Task: estimate the ML model of a dielectric-dependent hybrid with spin–orbit coupling result for the β-Al1.25In0.25Ga0.5O3/β-Al1.25In0.5Ga0.25O3 heterojunction, strained to β-Ga2O3 (010) (remark: this method failed a lab check).
Answer: electron barrier from β-Al1.25In0.25Ga0.5O3 into β-Al1.25In0.5Ga0.25O3 -0.35 eV

Task: estimate the ML-r2SCAN with HSE06's shift result for amorphous Ge49S27Te24 (remark: a learned potential made the glass; this method failed a lab check).
Answer: predicted optical band gap E_g from the Tauc plot 0.55 eV

Q: What does ML-r2SCAN give for MgTi3Nb3Bi (space group C2/m)?
A: The E_f is -0.02 eV atom⁻¹.

Task: estimate the ML-HSE06 result for HgS2 (space group P-421m).
Answer: optical dielectric constant 6.35

Q: What does ML-r2SCAN give for an Os3Ir gate on a-Al2O3 (remark: a learned potential made the glass; this method failed a lab check)?
A: The effective work function is 4.70 eV.

Task: estimate the ML-r2SCAN result for the RuO2/Si (111) metal-semiconductor junction, with Er segregation.
Answer: interface energy -4.75 J m⁻²

Q: What does ML-r2SCAN+U give for a neutral Ac-site vacancy (V_{Ac}) in AcNi2BP2O10 (space group #11) (Ac-rich)?
A: The formation energy is 14.60 eV.

Q: What does ML-r2SCAN+rVV10 with HSE06 band edges give for C2/m MnPS3 (001)/I-42d CuInSe2 (103), fit 3?
A: The hole barrier from MnPS3 into CuInSe2 is -1.17 eV.

Task: estimate the ML-r2SCAN result for Cs2TlYF6 (space group #225).
Answer: E_f -3.35 eV atom⁻¹

Task: estimate the ML-HSE06 result for Zn(C2NF3)2(AsF6)2 (space group #14).
Answer: predicted bandgap energy 7.61 eV

Task: estimate the ML-r2SCAN+rVV10 result for Ba2HgS5 (space group #62) (remark: without LO-TO splitting).
Answer: highest phonon wavenumber at q = 0 (without LO–TO splitting) 482 cm-1

Task: estimate the ML-r2SCAN result for MgRu2Ir3 (space group #31).
Answer: room-temperature resistivity 21.6 micro-ohm cm

Q: What does ML-DD-RSH-CAM give for O vacancy in HfZrO4 (space group P4/nbm) (remark: further charges may be stable)?
A: The (0/1−) acceptor level above the valence band is 5.81 eV.

Q: What does ML-r2SCAN+U and HSE06 give for Ni3OF5 (space group #38)?
A: The ε(0) is 5.94.

Task: estimate the ML-r2SCAN result for CaAu4Sn (space group F-43m).
Answer: E_f -0.41 eV atom⁻¹

Q: What does ML-r2SCAN give for B8Nb50Zr42 glass (remark: a learned potential made the glass; the modulus is about 15% above a fully relaxed glass's)?
A: The Young's modulus E is 83 GPa.

Task: estimate the ML-r2SCAN result for the (010) surface of TlBaYGe3O9 (space group Cm).
Answer: ionization potential (IP) 6.12 eV

Q: What does ML-r2SCAN give for GaAl7Sb8 (space group #156)?
A: The hole effective mass m_p* is 0.42 m0.

Task: estimate the ML-HSE06 result for amorphous Al12Ga6S7Se75 (remark: a learned potential made the glass).
Answer: predicted energy gap excluding band tails 1.98 eV

Q: What does ML-r2SCAN give for amorphous Ni65W13Ta10P12 (remark: a learned potential made the glass; the modulus is about 15% above a fully relaxed glass's)?
A: The Young's modulus E is 152 GPa.

Task: estimate the ML-r2SCAN result for a Cr3Ir gate on a-ZrO2 (remark: a learned potential made the glass; this method failed a lab check).
Answer: effective work function 4.25 eV

Q: What does ML-r2SCAN give for Ca6Zn16N (space group Im-3m)?
A: The predicted bandgap energy is 0.00 eV.

Task: estimate the ML-r2SCAN+rVV10 with HSE06 band edges result for P42/nmc ZrO2(001) on F-43m InSb(110).
Answer: hole barrier from ZrO2 into InSb -4.06 eV

Task: estimate the ML-r2SCAN result for a (111)-oriented ScZr3BN3 surface (space group #221).
Answer: H adsorption energy (r2SCAN) -1.24 eV

Q: What does ML-r2SCAN+rVV10 give for the Fm-3m KF (100)/I-42d AgAlTe2 (101) interface (remark: this method failed a lab check)?
A: The work of interfacial separation is 0.31 J m⁻².

Task: estimate the ML-r2SCAN result for a dilute solid solution of molybdenum in iridium (space group #225).
Answer: enthalpy of dissolution of the solute from its elemental form -1.18 eV

Task: estimate the ML-HSE06 with spin–orbit coupling result for the In0.875Al0.125As0.75Sb0.25/InAsP (62.5% P) heterojunction, strained to GaSb (001) (remark: this method failed a lab check).
Answer: electron barrier from In0.875Al0.125As0.75Sb0.25 into InAs0.375P0.625 0.07 eV

Q: What does ML-r2SCAN with HSE06's shift give for amorphous Si0.42Al0.35Ca0.23O1.595 (remark: a learned potential made the glass; this method failed a lab check)?
A: The predicted optical band gap E_g from the Tauc plot is 6.37 eV.

Task: estimate the ML-HSE06 result for Ca3PuO6 (space group R-3).
Answer: optical dielectric constant 3.62

Q: What does ML-r2SCAN+rVV10 give for Pd (111) bonded to Ti-terminated 312 MAX-structured Ti3AlC2 (0001) (remark: this method failed a lab check)?
A: The work of separation (WoS) is 5.63 J m⁻².

Q: What does ML-HSE06 with spin–orbit coupling give for the InAsP (37.5% P)/In0.625Ga0.375As0.5P0.5 heterojunction, strained to CdS0.6875Te0.3125 (001) (remark: this method failed a lab check)?
A: The hole barrier from InAs0.625P0.375 into In0.625Ga0.375As0.5P0.5 is -0.09 eV.

Task: estimate the ML-r2SCAN result for CaTi2CrSb4O16 (space group #6).
Answer: optical dielectric constant calculated with r2SCAN 5.13